At the ML-r²SCAN+D4 level, BaSb2Se4 (P21/c) shows a shear modulus of 14 GPa.

According to ML-r²SCAN+rVV10 with HSE06 band edges, copper gallium sulfide (101) covered by gadolinium aluminate (001) (remark: 4f levels left out) has a valence offset (film less substrate) of -2.6 eV.

At the ML-DFT-r2SCAN level, Ho4InPd (F-43m) shows an energy of formation of -0.6 eV/atom.

According to ML-DFT-r2SCAN, CuNa3O12Ta4 (P21/m) has a static permittivity of 56.